Estimates, from a fitted model

For each compound: ML-estimated thermal conductivity λ [W/(m K)]; ML-estimated coefficient of linear thermal expansion [10⁻⁶/K]; ML-estimated heat of formation [eV/at.]; ML-estimated average atomic volume [Å³]
Ca$_4$Ti$_4$WO$_{14}$ | 2.16 11.4 -3.27 11.40
Co$_{1.49}$CuSn$_{0.51}$S$_4$ | 2.69 11.3 -0.53 16.71
MgNi$_2$(PO$_4$)$_2$ | 4.27 10.0 -2.33 10.53
CaDy$_2$Lu$_2$O$_7$ | 1.69 9.6 -3.77 13.60
CeOs$_4$P$_{11.85}$Ge$_{0.15}$ | 9.6 6.6 -0.67 15.43
Gd6Pd6P17 | 2.93 10.2 -0.95 18.27
V2Ag2MoP2O13 | 1.40 10.5 -2.06 12.38
tetragonal Mg$_3$Co (P4$_2$/mnm) | 21.1 17.3 -0.02 18.59
Ba2Tb0.94Lu0.06NbCe0.018O6.036 | 2.44 7.6 -3.41 15.17
SrCd$_3$B$_{12}$O$_{22}$ | 4.71 7.6 -2.56 8.92
Ag4Sb0.09Bi2.91I13S36 | 0.75 21.9 -0.09 29.5
ZnBi2Se4 | 0.78 14.2 -0.45 27.1
LaF2.9Br0.1 | 2.69 15.9 -4.37 14.47
Cs$_3$CaTiF$_9$ | 0.97 20.5 -3.56 18.71
Tb$_2$Ge$_4$Se$_{11}$ | 1.01 11.4 -0.82 26.0
LaCr$_4$Co$_{12}$ | 10.9 11.1 -0.03 12.54
AgBr$_{0.51}$Cl$_{0.49}$ | 0.71 32.4 -0.57 22.8
ZnSiS$_3$ | 2.25 11.3 -0.90 20.2
OsAu$_2$ | 38.3 9.7 0.30 15.82
Al$_3$Ce$_{0.79}$Ti$_{0.21}$ | 6.2 13.6 -0.45 19.90
KEuSe$_2$ | 1.95 19.4 -1.81 29.5
KSbTe2 | 0.80 25.5 -0.56 35.5
CuH$_2$MoO$_5$ | 2.35 12.6 -1.42 11.26
InBiTe$_3$ | 0.56 16.2 -0.27 32.5